Estimates from a network trained on simulations.

When CaAg₂Zn₉ (I4₁/amd, #141) is calculated with ML-DFT-r2SCAN, the LSPR quality factor −ε′/ε″ (λ = 633 nm) is 0.45.
When AuGe4As5 (I4/mmm) is calculated with ML-r2SCAN+rVV10, the LSPR quality factor −ε′/ε″ (λ = 633 nm) is 0.72.
When MnPdSn (Immm) is calculated with ML-DFT-r2SCAN, the LSPR quality factor −ε′/ε″ (λ = 633 nm) is 0.20.
When SrCaPdY (R3m) is calculated with ML-r2SCAN+rVV10, the LSPR quality factor −ε′/ε″ (λ = 633 nm) is 1.04.